Estimates, from a fitted model

# ML-estimated highest phonon frequency [meV]; ML-estimated atomic volume [Å³]; ML-estimated Debye temperature [K]; ML-estimated temperature of fusion [K]
Gd2 Ni1 O5 Sr1: 92.5, 13.42, 366, 2241
Co2 O3: 83.6, 8.95, 619, 1777
Mg1 O6 Sr2 Te1: 97.9, 12.38, 507, 2179
SrHf(CoO3)2: 92.2, 10.68, 464, 1852
Y0.4Zr0.6: 23.4, 26.6, 252, 1599
Pt1 Rb2 Si2: 82.8, 29.5, 199, 1167
Cu3BaTa2O9: 103, 12.26, 364, 1783
Sr0.2Ca0.8: 19.8, 45.9, 201, 971
O14 P2 Si3 Yb2: 152, 11.70, 522, 1782
Ni1 O12 P3 Rb3 Si1: 151, 14.77, 413, 1314
In1 Mg3 Te2: 32.0, 28.4, 203, 1121
In1 Mn1 O6 Te1: 89.1, 11.63, 445, 1484
Ba11 Hf2 N10: 72.1, 23.0, 207, 1480
GdBiAu: 18.5, 25.8, 181, 1464
F1 Yb1: 28.3, 17.66, 258, 1557
N5 Sc6: 64.1, 12.25, 742, 2864
H2 O9 P2 Si1 W1: 272, 12.21, 383, 942
Zn0.1Fe2.9O4 (No. 227): 80.1, 10.48, 533, 1705
LuH1.96Br0.002N0.018 (No. 225): 155, 10.66, 369, 1506
Cr2 Te4 Zn1: 31.1, 25.9, 216, 1295
NaAuO2: 72.6, 13.10, 280, 1079
Br1 C1 In1: 170, 24.5, 161, 687
Br4 Tl2 Zn1: 22.7, 32.7, 110, 573
Ag1 Na1 Se3 Tl1 Y1: 25.5, 25.8, 186, 1108
NdO0.5S0.5F: 57.3, 16.50, 366, 1956
Cs2 O3 Te1: 87.1, 25.9, 151, 1027
Ag1 Ba4 O12 Pt3: 83.4, 14.85, 261, 1562
Hf0.51Ge0.49SiO4: 132, 11.26, 609, 1750
Tl2ReF6: 73.0, 16.62, 158, 734
C0.95Ir0.05: 199, 9.24, 813, 1804
O3 Se1 Tl2: 81.8, 19.79, 148, 736
C2/m CdCl1.94F0.06: 31.9, 24.8, 183, 858